Estimated by a model fitted to DFT

TiB₂(101̄2) on TiRu(100) by surrogate r2SCAN+rVV10 → work of separation 5.41 J/m²
Ta₂GaC(0001) on ZrCl₂(0001) by surrogate r2SCAN+rVV10 (remark: this method failed a lab check: work of separation) → work of separation 0.35 J/m²
TiAlN₂(110) [rock salt (100)] on SrMg(100) by surrogate r2SCAN+rVV10 → work of separation 1.3 J/m²
hexagonal C(0001) on Li₂ZrF₆(101̄1) by surrogate r2SCAN+rVV10 (remark: this method failed a lab check: work of separation) → work of separation 0.21 J/m²